Output of a DFT surrogate (not first-principles results).

We ran ML-r2SCAN+rVV10 on tetragonal PbClF(001) on top of cubic LiI(100) (remark: this method failed a lab check) and found that its work of interfacial separation is 0.29 J m-2.

When tetragonal SrWO4(001) on top of hexagonal MgTe(10-10) is calculated with ML-r2SCAN+rVV10 (remark: this method failed a lab check), the work of interfacial separation is 0.57 J m-2.